Gd3ScAl4 (P4/mmm) by ML-r²SCAN -> shear modulus 40.4 GPa
BaTi2N3 (Immm), (011) surface by ML-r²SCAN -> work function 1.67 eV
SnSe2(0001)/BP(111)B interface, coincidence cell 2 by ML-r²SCAN+rVV10 with HSE06 band edges -> valence offset (film less substrate) -0.34 eV
robinsonite (Pb4Sb6S13) by ML-r²SCAN+rVV10 (remark: without LO-TO splitting) -> highest zone-center phonon 331 cm⁻¹
amorphous Si76La18Ti6 oxide by ML-r²SCAN (remark: a learned potential made the glass) -> formation energy -3.08 eV/atom
Na2GeO3 (P1) by ML-r²SCAN -> electron effective mass 0.46 electron masses
LiZnTaO4 (P4322), (110) surface, from the bulk band edges by ML-r²SCAN -> ionization energy 6.80 eV
Ba2ScGe (R3) by ML-r²SCAN -> formation energy -0.42 eV per atom
amorphous SiO2/HfO2 with an oxide layer of 75% V and 25% Mg by ML-r²SCAN (remark: a learned potential made the glass; this method failed a lab check; the HfO2 is largely crystalline) -> threshold shift -0.198 V
Ca2Pa3PPb2S9O3 (P-1), (-112) surface by ML-r²SCAN+rVV10 -> surface energy 0.55 J/m²
Hf30Zn7SnP8 (Immm) by ML-HSE -> estimated band gap 0.00 eV
Nb3Au2 on GaN(000-1) by ML-r²SCAN with HSE06 band edges (remark: this method failed a lab check) -> electron barrier 1.02 eV
ScNi2Ga/CdS(0001) stack by ML-r²SCAN with HSE06 band edges (remark: this method failed a lab check) -> electron barrier -0.36 eV
Ag2Zn4Ga (C2/m) by ML-r²SCAN -> plasma frequency 7.13 eV
La5O4(SeO3)2Cl3 (C2/m), lanthanum self-interstitial (La_{i}) by ML-r²SCAN with HSE06 band edges (remark: further charges may be stable) -> transition level above valence band (+1/0) 3.52 eV
AuIn2/c-BN(001) stack by ML-r²SCAN -> interface energy 4.96 J/m²
Mg2SeS (P-4m2), sulfur on the magnesium site (S_{Mg}) by ML-r²SCAN with HSE06 band edges (remark: further charges may be stable) -> transition level above valence band (0/-1) 2.29 eV
Ag3ScGeO5 (Cmc2_1), (100) surface by ML-r²SCAN -> surface energy 0.70 J/m²
KF(100)/CuSbS2(001) interface by ML-r²SCAN+rVV10 with HSE06 band edges -> valence offset (film less substrate) -2.96 eV
Ti-terminated 211 MAX-structured Ti2SC(0001)–Ce(001) interface by ML-r²SCAN+rVV10 (remark: this method failed a lab check) -> work of separation 3.02 J/m²
AcZrVO6 (Pna2_1) by ML-PBE0 -> static dielectric constant 36.3
TiRu(100) on top of ZnAl2Se4(001) by ML-r²SCAN+rVV10 (remark: this method failed a lab check) -> work of separation 2.28 J/m²
rutile-structured ZnF2(110)–Pd(001) interface by ML-r²SCAN+rVV10 with HSE06 band edges -> electron barrier 1.85 eV
amorphous Sb49S51 by ML-r²SCAN with HSE06's shift (remark: a learned potential made the glass; this method failed a lab check) -> estimated Tauc gap 1.15 eV
Eu2(CN2)Cl2 (C2/m) by ML-r²SCAN -> electronic permittivity by r2SCAN 3.75
La5Y5Cu3Si3O2 (F-43m) by ML-r²SCAN -> shear modulus 39.8 GPa
amorphous zirconium gallium oxide (Ga/(Zr+Ga) = 0.19) by ML-r²SCAN (remark: a learned potential made the glass) -> static dielectric constant 21.6
RhIrGa2 (Fm-3m), neutral Rh vacancy, Rh-rich by ML-r²SCAN -> formation energy 0.28 eV
Rb2MnS2 (Ibam), at 300 K by ML-r²SCAN+rVV10 -> isotopically pure lattice thermal conductivity 1.39 W/(m K)
TaNi2SbO7 (P-1), (-211) surface, from the bulk band edges by ML-r²SCAN+U -> ionization energy 7.44 eV
Ca4SbAsI2 (P2/m) by ML-r²SCAN+rVV10 -> electron effective mass 0.43 electron masses
BaV in contact with Al2O3 by ML-r²SCAN (remark: a learned potential made the glass) -> unrelaxed work of separation 2.27 J/m²